So the ML-estimated highest phonon frequency of Cd$_{4}$Te$_{6}$Cl$_{6}$S$_{13}$ is 406 cm⁻¹.